Estimates, from a fitted model

For each compound: ML-estimated Young modulus [GPa]; ML-estimated volume per atom [Å³]
Mn₆Pd₁₆H₇ = 120 11.69
ZnInCuS₃ = 75 20.8
LuNi8 = 200 12.46
Hf3Si0.4Ge0.6C2 = 300 14.39
NdTiFe3O8 = 190 11.19
K0.9Rb0.1HO = 31 14.22
Ba₂.₄Mg₀.₆Sb₁.₅Bi₀.₄₉Te₀.₀₁ (P-3m1) = 44 39.2
Si2Au = 130 17.73
VB₂N₂ = 380 8.23
Co₀.₉Rh₀.₁ = 220 11.46
Ti0.7V0.3C = 480 9.98
RuHfInC (P6₃/mmc) = 200 15.13
Hf₆V₄O₇Co₃ = 240 12.57
Fe₃.₈₅Ge₀.₁₅N₀.₈₆ = 120 11.08
Hf₀.₄₆Nb₀.₅₄B₂ = 552 9.26
Ni₀.₆₃Ge₀.₃₇ = 160 12.17